Formula, Method, Remark, eWF [eV]
crystalline AlOs electrode on amorphous ZrO₂, ML-r²SCAN, a learned potential made the glass; this method failed a lab check, 4.0